Output of a DFT surrogate for known or invented materials

Tb2Pr2N2O3 (C2/c); ML-r2SCAN; effective mass of electrons 0.64 m_e